Estimates from a network trained on simulations for possibly hypothetical materials (not simulated directly):

Task: estimate the ML-r2SCAN result for Ag2Na2ThO4 (space group Pa-3, #205).
Answer: estimated E_gap 2.07 eV